Estimated by a model fitted to DFT

{"compound": "orthorhombic Ti3B4 (001)/tetragonal BaAu2O4 (101) junction", "method": "estimated r2SCAN+rVV10", "remark": "this method failed a lab check: work of separation", "work of separation [J/m^2]": 4.34}